ML-r²SCAN+rVV10 predicts that Na (110) deposited on ThN (111) (remark: this method failed a lab check) has a work of separation (WoS) of 1.21 J/m². ML-r²SCAN+rVV10 predicts that Pt₂Te₃ (0001) deposited on ZnSb (010) (remark: this method failed a lab check) has a work of separation (WoS) of 0.36 J/m². ML-r²SCAN+rVV10 predicts that I4/mcm W2B(101) on Pm-3m LaZn(100) (remark: this method failed a lab check) has a work of separation (WoS) of 3.74 J/m². ML-r²SCAN+rVV10 gives Pm-3m Cu3Au(100) on Pm-3n W(111) (remark: this method failed a lab check) a work of separation (WoS) of 4.71 J/m². ML-r²SCAN+rVV10 predicts that NaCl (110) deposited on TiO₂ (101) (P4₂/mnm) (remark: this method failed a lab check) has a work of separation (WoS) of 0.61 J/m². ML-r²SCAN+rVV10 gives PbI₂ (0001) [4H polytype] deposited on Ni₃Si (100), lattice match 2 (remark: this method failed a lab check) a work of separation (WoS) of 1.29 J/m². ML-r²SCAN+rVV10 predicts that trigonal La₂O₃ (011̄1) deposited on Li₃As (101̄0) (remark: this method failed a lab check) has a work of separation (WoS) of 0.89 J/m². ML-r²SCAN+rVV10 gives BaTiSi₃O₉ (0001) deposited on LiF (100) (remark: this method failed a lab check) a work of separation (WoS) of 0.76 J/m². ML-r²SCAN+rVV10 gives Pm-3m CuAu3(110) on Cmcm Gd3NbO7(100) (remark: this method failed a lab check) a work of separation (WoS) of 1.43 J/m². ML-r²SCAN+rVV10 gives NbSe₂ (0001) deposited on Ba₂In₂O₅ (100) (remark: this method failed a lab check) a work of separation (WoS) of 0.94 J/m². ML-r²SCAN+rVV10 predicts that WB (112) deposited on AgGaS₂ (101) (remark: this method failed a lab check) has a work of separation (WoS) of 1.45 J/m². ML-r²SCAN+rVV10 predicts that TiSb₂ (110) deposited on MgO (100), lattice match 2 (remark: this method failed a lab check) has a work of separation (WoS) of 0.39 J/m². ML-r²SCAN+rVV10 predicts that FeSe₂ (010) deposited on InF₃ (0001) (remark: this method failed a lab check) has a work of separation (WoS) of 0.79 J/m². ML-r²SCAN+rVV10 gives F-43m InP(110) on Fm-3m BaF2(111) (remark: this method failed a lab check) a work of separation (WoS) of 0.64 J/m². ML-r²SCAN+rVV10 predicts that Co₂AlSi₂ (011̄1) deposited on NaInSe₂ (101̄1) (remark: this method failed a lab check) has a work of separation (WoS) of 0.87 J/m². ML-r²SCAN+rVV10 predicts that TlBr (110) deposited on LaOBr (001) (remark: this method failed a lab check) has a work of separation (WoS) of 0.29 J/m². ML-r²SCAN+rVV10 gives Mg (0001) deposited on ZrB₂ (112̄0) (remark: this method failed a lab check) a work of separation (WoS) of 2.56 J/m². ML-r²SCAN+rVV10 predicts that Pnma IrGe(011) on F-43m GaN(100) (remark: this method failed a lab check) has a work of separation (WoS) of 3.40 J/m². ML-r²SCAN+rVV10 gives CaMg₂Sb₂ (0001) deposited on InAs (110) (remark: this method failed a lab check) a work of separation (WoS) of 0.69 J/m². ML-r²SCAN+rVV10 gives CuTe (001) deposited on hexagonal MoTe₂ (0001) (remark: this method failed a lab check) a work of separation (WoS) of 0.30 J/m². ML-r²SCAN+rVV10 gives MgCu₂ (100) deposited on Cu (111), lattice match 3 (remark: this method failed a lab check) a work of separation (WoS) of 3.09 J/m². ML-r²SCAN+rVV10 gives SrTiN₂ (001) deposited on BiOCl (001) (remark: this method failed a lab check) a work of separation (WoS) of 0.44 J/m². ML-r²SCAN+rVV10 predicts that SrSn (010) deposited on Sc₅Si₃ (101̄0) (remark: this method failed a lab check) has a work of separation (WoS) of 1.32 J/m². ML-r²SCAN+rVV10 predicts that CuInS₂ (101) deposited on zinc-blende BN (111)B, lattice match 3 (remark: this method failed a lab check) has a work of separation (WoS) of 1.24 J/m². ML-r²SCAN+rVV10 gives NbGa₃ (001) deposited on GaYAs₂ (100) (P4̄m2) [zincblende (110)] (remark: this method failed a lab check) a work of separation (WoS) of 1.80 J/m². ML-r²SCAN+rVV10 predicts that BP (110) deposited on SrTiO₃ (100), lattice match 2 (remark: this method failed a lab check) has a work of separation (WoS) of 0.98 J/m². ML-r²SCAN+rVV10 gives ZnSiN₂ (010) deposited on BiOF (001) (remark: this method failed a lab check) a work of separation (WoS) of 1.57 J/m². ML-r²SCAN+rVV10 gives P63/mmc Mg(10-10) on Pmmm KAuO2(001) (remark: this method failed a lab check) a work of separation (WoS) of 0.20 J/m². ML-r²SCAN+rVV10 gives BiOCl (001) deposited on Na₃OCl (100) (remark: this method failed a lab check) a work of separation (WoS) of 0.45 J/m². ML-r²SCAN+rVV10 gives SrPd₂ (111) deposited on rhombohedral GeTe (112̄0) (remark: this method failed a lab check) a work of separation (WoS) of 1.74 J/m². ML-r²SCAN+rVV10 gives BaSe₃ (001) deposited on SiO₂ (001) (I4̄2d) (remark: this method failed a lab check) a work of separation (WoS) of 1.36 J/m². ML-r²SCAN+rVV10 predicts that CsAuCl₃ (112) deposited on Bi₂Te₂Se (0001) (remark: this method failed a lab check) has a work of separation (WoS) of 0.21 J/m².